Task: estimate the ML-r²SCAN and r²SCAN+rVV10 result for ordered W0.75Mo0.25SeS (P3m1, #156).
Answer: ε(0) 11.7